Surrogate-model predictions

We ran ML-estimated r2SCAN+rVV10 on GaP(110) (F-43m) covered by FeSn(20-21) (P6/mmm) (remark: this method failed a lab check: work of separation) and found that its work of separation W<sub>sep</sub> is 1.2 J m⁻².
When LaSn<sub>3</sub>(100) (Pm-3m) covered by Ni<sub>3</sub>C(11-23) (R-3c) is calculated with ML-estimated r2SCAN+rVV10, the work of separation W<sub>sep</sub> is 2.7 J m⁻².
When TaGe<sub>2</sub>(0001) (P6<sub>2</sub>22) covered by TiB(001) (Pnma) is calculated with ML-estimated r2SCAN+rVV10, the work of separation W<sub>sep</sub> is 3.6 J m⁻².
When Pnma SrRuO3(100) on P63/mmc Hf(10-11) is calculated with ML-estimated r2SCAN+rVV10, the work of separation W<sub>sep</sub> is 4.5 J m⁻².
We ran ML-estimated r2SCAN+rVV10 on Ag<sub>3</sub>PS<sub>4</sub>(100) (Pmn2<sub>1</sub>) covered by TiN(100) (Fm-3m) (remark: this method failed a lab check: work of separation) and found that its work of separation W<sub>sep</sub> is 0.9 J m⁻².
When Rh(111) in contact with W<sub>2</sub>C(111) is calculated with ML-estimated r2SCAN+rVV10 (remark: this method has passed no lab check, and failed one on pairs that react), the work of separation W<sub>sep</sub> is 4.5 J m⁻².
When P63/mmc TaS2(0001) on Pm-3m BaNbO3(100) is calculated with ML-estimated r2SCAN+rVV10, the work of separation W<sub>sep</sub> is 1.9 J m⁻².
When MgSe(100) (Fm-3m) covered by TiRu(100) (Pm-3m) is calculated with ML-estimated r2SCAN+rVV10 (remark: this method failed a lab check: work of separation), the work of separation W<sub>sep</sub> is 1.8 J m⁻².
When BaSrTi<sub>2</sub>O<sub>6</sub>(110) (I4mm) [perovskite (100)] covered by CsPbCl<sub>3</sub>(100) (Pm-3m) is calculated with ML-estimated r2SCAN+rVV10, the work of separation W<sub>sep</sub> is 1.1 J m⁻².
We ran ML-estimated r2SCAN+rVV10 on P63/mmc AuSn(10-11) on Fm-3m HgPo(100) and found that its work of separation W<sub>sep</sub> is 1.1 J m⁻².
When Pd<sub>2</sub>Si(10-10) (P-62m) covered by Pt<sub>5</sub>Se<sub>4</sub>(001) (P2<sub>1</sub>/c) is calculated with ML-estimated r2SCAN+rVV10, the work of separation W<sub>sep</sub> is 2 J m⁻².
When SnS(100) (Pnma) covered by TaN(100) (Fm-3m) is calculated with ML-estimated r2SCAN+rVV10 (remark: this method failed a lab check: work of separation), the work of separation W<sub>sep</sub> is 0.7 J m⁻².
We ran ML-estimated r2SCAN+rVV10 on TbHg(111) (Pm-3m) covered by Ti<sub>6</sub>O(10-10) (P-31c) and found that its work of separation W<sub>sep</sub> is 3.4 J m⁻².
When Nb<sub>3</sub>Te(100) (Pm-3n) covered by Nb<sub>3</sub>Au(100) (Pm-3n) is calculated with ML-estimated r2SCAN+rVV10, the work of separation W<sub>sep</sub> is 4.7 J m⁻².
We ran ML-estimated r2SCAN+rVV10 on Rb<sub>2</sub>PtC<sub>2</sub>(11-20) (P-3m1) covered by TmTl(111) (Pm-3m) (remark: this method failed a lab check: work of separation) and found that its work of separation W<sub>sep</sub> is 1.4 J m⁻².
We ran ML-estimated r2SCAN+rVV10 on Ce(001) in contact with Sr-terminated SrHfO<sub>3</sub>(101) (remark: this method failed a lab check: a work of adhesion's change between two substrates) and found that its work of separation W<sub>sep</sub> is 1.3 J m⁻².
We ran ML-estimated r2SCAN+rVV10 on P2/c InNbO4(010) on I-4 ZnGa2Se4(001) and found that its work of separation W<sub>sep</sub> is 0.9 J m⁻².
We ran ML-estimated r2SCAN+rVV10 on Fm-3m Pd(111) on Fm-3m ZrN(100) and found that its work of separation W<sub>sep</sub> is 3.5 J m⁻².
We ran ML-estimated r2SCAN+rVV10 on NiSi(001) (Pnma) covered by WC(11-20) (P-6m2) and found that its work of separation W<sub>sep</sub> is 4.6 J m⁻².
We ran ML-estimated r2SCAN+rVV10 on P63/mmc Cd(0001) on Pnma BiCuS2(001) (remark: this method failed a lab check: work of separation) and found that its work of separation W<sub>sep</sub> is 0.6 J m⁻².
When Er(10-10) (P6<sub>3</sub>/mmc) covered by TbHg(110) (Pm-3m) is calculated with ML-estimated r2SCAN+rVV10, the work of separation W<sub>sep</sub> is 2.3 J m⁻².
When Nb(100) (Im-3m) covered by ZrGe<sub>2</sub>(001) (Cmcm) is calculated with ML-estimated r2SCAN+rVV10, the work of separation W<sub>sep</sub> is 3.5 J m⁻².
We ran ML-estimated r2SCAN+rVV10 on CsICl<sub>2</sub>(10-11) (R-3m) covered by NbRu(101) (P4/mmm) (remark: this method failed a lab check: work of separation) and found that its work of separation W<sub>sep</sub> is 2.3 J m⁻².
When Ni(111) in contact with InTaO<sub>4</sub>(010) is calculated with ML-estimated r2SCAN+rVV10 (remark: this method failed a lab check: a work of adhesion's change between two substrates), the work of separation W<sub>sep</sub> is 1.8 J m⁻².